Estimated by a model fitted to DFT

{"compound": "rutile GeO2", "system": "mobile interstitial H in the -1 charge state", "method": "surrogate r2SCAN", "migration barrier [eV]": 0.85}
{"compound": "Y2O3", "system": "interstitially diffusing B with charge +3, bixbyite", "method": "ML-predicted r2SCAN", "diffusion barrier [eV]": 2.05}
{"compound": "Nb", "system": "Ag_Nb–V_Nb pair, bcc", "method": "ML-estimated r2SCAN", "rate-limiting migration barrier [eV]": 1.07}
{"compound": "GaAs", "space_group": "F-43m", "system": "Si migration by the interstitial mechanism, zinc-blende, charge +1", "method": "estimated r2SCAN", "hopping barrier for long-range diffusion [eV]": 0.85}
{"compound": "YOF", "space_group": "R-3m", "system": "P in interstitial configuration, q = +3, rhombohedral", "method": "ML-estimated r2SCAN", "rate-limiting migration barrier [eV]": 1.56}
{"compound": "3C-SiC", "system": "vacancy-assisted As on Si sites (with V_Si) [-1]", "method": "ML-estimated r2SCAN", "migration energy [eV]": 3.85}
{"compound": "SnO2", "system": "Nb_int(+5), rutile", "method": "ML-r2SCAN", "rate-limiting migration barrier [eV]": 1.11}
{"compound": "zinc-blende GaSb", "system": "Pd in interstitial configuration in the 0 charge state", "method": "ML-predicted r2SCAN", "migration barrier [eV]": 0.25}
{"compound": "Cu2O", "system": "Mn_int [+1], cuprite", "method": "ML-predicted r2SCAN", "energy barrier for diffusion (excluding formation) [eV]": 0.34}
{"compound": "litharge-type SnO", "system": "+1 state of the interstitial Sb atom", "method": "ML-predicted HSE06", "migration barrier [eV]": 0.74}
{"compound": "SrTiO3", "space_group": "I4/mcm", "system": "vacancy-assisted Cl on O sites (with V_O), q = +1, tetragonal", "method": "ML-r2SCAN", "rate-limiting migration barrier [eV]": 2.06}
{"compound": "HfO2", "space_group": "Pca21", "system": "vacancy-mediated Ba diffusion, polar orthorhombic, on Hf's site, paired with a vacancy of Hf, charge -6", "method": "estimated r2SCAN", "migration barrier [eV]": 3}
{"compound": "C", "space_group": "Fd-3m", "system": "Al(C) diffusing via V(C) in charge state -1, diamond-cubic", "method": "estimated r2SCAN", "migration energy [eV]": 8.37}
{"compound": "wurtzite ZnO", "system": "La_Zn with a neighbouring V_Zn, q = -1", "method": "ML-HSE06", "migration barrier [eV]": 1.61}
{"compound": "CdTe", "system": "Sb_int in the +2 charge state, zinc-blende", "method": "ML-estimated r2SCAN", "activation energy for migration [eV]": 0.93}
{"compound": "wurtzite BeO", "system": "Au interstitial carrying total charge -1", "method": "ML-r2SCAN", "migration barrier [eV]": 1}